Predictions of a model fitted to DFT for possibly hypothetical materials.

With ML-r2SCAN and HSE06, we obtain for AgMg2AlS4 [I-42m] an unsigned hydrostatic piezo coefficient dh of 0.01 pC/N.
Calculations on Cr2ZnGeSe6 [R3] with ML-r2SCAN+U and HSE06 yield an unsigned hydrostatic piezo coefficient dh of 2.50 pC/N.
Calculations on As [P3121] with ML-r2SCAN+rVV10 and r2SCAN yield an unsigned hydrostatic piezo coefficient dh of 1.76 pC/N.
With ML-r²SCAN, we obtain for ordered Sr6Si0.5Ge2.5N4 [Cc] an unsigned hydrostatic piezo coefficient dh of 3.14 pC/N.
Calculations on Gd3AlO6 [Cmc21] with ML-r2SCAN and HSE06 yield an unsigned hydrostatic piezo coefficient dh of 0.70 pC/N.
With ML-r²SCAN, we obtain for Be3Si2As3CS3 [R3m] an unsigned hydrostatic piezo coefficient dh of 1.07 pC/N.
Calculations on Zr2Ni2InBi [I-42d] with ML-r²SCAN yield an unsigned hydrostatic piezo coefficient dh of 0.00 pC/N.
With ML-r2SCAN+rVV10 and PBEsol+U, we obtain for CrAlSe3 [Cmc21] an unsigned hydrostatic piezo coefficient dh of 1.30 pC/N.
Calculations on Ti2MnSr2O7 [P-421m] with ML-r2SCAN+U and HSE06 yield an unsigned hydrostatic piezo coefficient dh of 0.03 pC/N.
With ML-r²SCAN, we obtain for KErP4O12 [P4122] an unsigned hydrostatic piezo coefficient dh of 0.00 pC/N.
With ML-r²SCAN, we obtain for CaSiN2 [I-42d] an unsigned hydrostatic piezo coefficient dh of 0.00 pC/N.
Calculations on Al2CuSnS4 [I-42m] with ML-r²SCAN yield an unsigned hydrostatic piezo coefficient dh of 0.34 pC/N.
With ML-r2SCAN+rVV10 and r2SCAN, we obtain for Al2CdTeSe3 [P1] an unsigned hydrostatic piezo coefficient dh of 0.42 pC/N.
Calculations on ScCsP2O7 [P21] with ML-r²SCAN yield an unsigned hydrostatic piezo coefficient dh of 1.75 pC/N.
With ML-r²SCAN, we obtain for Ga3Na4Si3O12Br [Cc] an unsigned hydrostatic piezo coefficient dh of 0.55 pC/N.
Calculations on Lu2Ge2O7 [P41212] with ML-r²SCAN yield an unsigned hydrostatic piezo coefficient dh of 0.00 pC/N.
Calculations on Al4B6Se15 [R3] with ML-r²SCAN yield an unsigned hydrostatic piezo coefficient dh of 1.30 pC/N.
Calculations on ordered MgTe0.8S0.2 [P3m1] with ML-r2SCAN+rVV10 and r2SCAN yield an unsigned hydrostatic piezo coefficient dh of 1.07 pC/N.
Calculations on Hf3O3N2 [Cm] with ML-r²SCAN yield an unsigned hydrostatic piezo coefficient dh of 1.48 pC/N.
Calculations on IrSrNaH6 [F-43m] with ML-r²SCAN yield an unsigned hydrostatic piezo coefficient dh of 0.00 pC/N.
Calculations on CaSr2Si2O7 [P-421m] with ML-r2SCAN+U and HSE06 yield an unsigned hydrostatic piezo coefficient dh of 0.00 pC/N.
Calculations on Ti2AlV2CrO12 [P21] with ML-r2SCAN+U and HSE06 yield an unsigned hydrostatic piezo coefficient dh of 2.60 pC/N.
With ML-r²SCAN, we obtain for Ga4ZnP4S [R3m] an unsigned hydrostatic piezo coefficient dh of 0.35 pC/N.
Calculations on Sn4SrO10 [Cm] with ML-r2SCAN+U and HSE06 yield an unsigned hydrostatic piezo coefficient dh of 3.62 pC/N.
With ML-r2SCAN+U and HSE06, we obtain for ScTa3P6O24 [R3] an unsigned hydrostatic piezo coefficient dh of 0.50 pC/N.
With ML-r²SCAN, we obtain for Ag3NbTe2S2 [Cmm2] an unsigned hydrostatic piezo coefficient dh of 1.72 pC/N.
Calculations on ZrOSe [P213] with ML-r²SCAN yield an unsigned hydrostatic piezo coefficient dh of 0.17 pC/N.
Calculations on ZnCaGeSO3 [P4122] with ML-r2SCAN+U and HSE06 yield an unsigned hydrostatic piezo coefficient dh of 0.06 pC/N.
With ML-r²SCAN, we obtain for Ag2Ba2SeOF2 [P4mm] an unsigned hydrostatic piezo coefficient dh of 0.53 pC/N.
Calculations on MoNa3O3P [Pmn21] with ML-r²SCAN yield an unsigned hydrostatic piezo coefficient dh of 4.62 pC/N.
Calculations on La4Cs4O4Se3S [P4mm] with ML-r²SCAN yield an unsigned hydrostatic piezo coefficient dh of 0.83 pC/N.
With ML-r²SCAN, we obtain for Sc4YLa3O12 [Pm] an unsigned hydrostatic piezo coefficient dh of 0.69 pC/N.